Estimated by a model fitted to DFT

ML-r2SCAN+rVV10 gives Fm-3m Yb(110) on I4/mmm OsAl2(001) (remark: this method failed a lab check: work of separation) a work of separation of 1.8 J m⁻².

ML-r2SCAN+rVV10 predicts that the B-terminated CuAl2-structured ditungsten boride (001)/ruthenium aluminide (110) interface (remark: this method has passed no lab check, and failed one on pairs that react) has a work of separation of 4.4 J m⁻².

ML-r2SCAN+rVV10 gives the monoclinic molybdenum dioxide (100)/tetragonal magnesium fluoride (110) interface (remark: this method failed a lab check: work of separation) a work of separation of 1.4 J m⁻².

ML-r2SCAN+rVV10 gives the orthorhombic Zr3AlN(021)/tetragonal silver aluminum selenide (101) interface (remark: this method failed a lab check: work of separation) a work of separation of 2.3 J m⁻².

ML-r2SCAN+rVV10 predicts that the cubic rhodium silicide (100)/tetragonal pentaniobium trisilicide (110) interface has a work of separation of 3.7 J m⁻².

ML-r2SCAN+rVV10 predicts that the hexagonal zinc(0001)/cubic NiMnSb(110) interface has a work of separation of 1.7 J m⁻².

ML-r2SCAN+rVV10 gives I-42m Cu2CdSnTe4(103) on P63/mmc CuScO2(10-10) a work of separation of 0.6 J m⁻².

ML-r2SCAN+rVV10 predicts that the α-MoGe2(001)/half-Heusler yttrium platinum antimonide (110) interface (remark: this method failed a lab check: work of separation) has a work of separation of 2.3 J m⁻².

ML-r2SCAN+rVV10 gives Pm-3m K3OI(100) on Pbca PdSe2(001) a work of separation of 0.8 J m⁻².

ML-r2SCAN+rVV10 predicts that the perovskite calcium stannate (100)/monoclinic strontium metaniobate (010) interface has a work of separation of 2.1 J m⁻².

ML-r2SCAN+rVV10 gives the monoclinic niobium diarsenide (10-1)/monoclinic yttrium orthosilicate (20-1) interface (remark: this method failed a lab check: work of separation) a work of separation of 0.9 J m⁻².

ML-r2SCAN+rVV10 predicts that P63/mmc Ru2B3(10-12) on P42/mnm MnO2(100) (remark: this method failed a lab check: work of separation) has a work of separation of 2.7 J m⁻².